Surrogate-model predictions

We ran surrogate r2SCAN+rVV10 on trigonal V₆C₅(0001)/cubic MgPd(110) and found that its work of separation is 3.08 J/m².
When orthorhombic Rh₂S₃(100)/tetragonal SrHBr(001) is calculated with surrogate r2SCAN+rVV10, the work of separation is 0.63 J/m².